These calculated values have been blurred a little, so none is exact

Q: What does approximate HSE06 give for Nb in place of one Hf atom next to a vacant Hf site in monoclinic HfO2 (remark: Nb_Hf–v_Hf(-4) may not be converged; Nb_Hf–v_Hf can rearrange into a lower defect)?
A: The transition level for -3/-4 relative to the VBM is 4.59 eV.

Task: estimate the approximate HSE06 result for Fe substituting for Ga next to one C atom in place of a host Ga atom in α-GaN.
Answer: (+1/0) level measured from the valence band maximum 2.33 eV

Task: estimate the approximate HSE06 result for C on O's site next to N on O's site in Hf0.5Zr0.5O2 in hafnia's polar orthorhombic form, with Hf and Zr in alternate (001) planes (remark: a level of C_O–N_O may be missing).
Answer: transition level above valence band (-1/-3) 3.62 eV

Task: estimate the approximate HSE06 result for Ga substituting for Zr and Hf on the Zr sublattice side by side in monoclinic ZrO2 in P21/c (remark: the host may rearrange around Ga_Zr–Hf_Zr(+1); the host may rearrange around Ga_Zr–Hf_Zr(+2)).
Answer: ε(+2/+1) above the valence band maximum 0.29 eV

Task: estimate the approximate HSE06 result for Ca on Al's site in α-Al2O3 in R-3c.
Answer: ε(+2/+1) − E_V 0.49 eV

Task: estimate the approximate HSE06 result for the Hf_Al-Si_Al pair in wurtzite AlN in P63mc.
Answer: ε(0/-1) − E_V 5.1 eV

Q: What does approximate HSE06 give for the first-neighbour pair formed by an interstitial Na atom and the C_Si substitutional defect in α-quartz SiO2 (remark: C_Si–Na_i can rearrange into a lower defect)?
A: The transition level above valence band (+2/+1) is 0.15 eV.